Surrogate-model predictions for real and hypothetical materials.

When the junction between K0.5Na0.5Ta0.25Nb0.75O3 and Ba0.5Sr0.5Sn0.75Ge0.25O3 (substrate: KTaO3(001)) is calculated with an ML model of a dielectric-dependent hybrid + spin-orbit coupling (remark: this method failed a lab check), the hole barrier from K0.5Na0.5Ta0.25Nb0.75O3 into Ba0.5Sr0.5Sn0.75Ge0.25O3 is 0.31 eV.

We ran an ML model of a dielectric-dependent hybrid + spin-orbit coupling on the junction between CaZr0.75Sn0.25O3 and KNbO3 (substrate: Ba0.5Pb0.5TiO3(001)) (remark: this method failed a lab check) and found that its hole barrier from CaZr0.75Sn0.25O3 into KNbO3 is -0.51 eV.